ML estimates (not first-principles results)

ML-r2SCAN+rVV10 run on KYPd6Se8 in Pm-3 finished: estimated band gap = 0.00 eV
ML-r2SCAN meta-GGA run on BiPtNbO6 in P-1 finished: estimated band gap = 1.31 eV